Calculated results with some random noise added

## monoclinic hafnium zirconium oxide (HfZrO4) (Pc, #7), N(O)–W(Hf) pair, ordered alloy
approximate HSE06 results
remark: a level of N_O–W_Hf may be missing
binding energy (N(O)′ + W(Hf)′′ → (N(O)-W(Hf))′′′, positive means attraction): -0.27 eV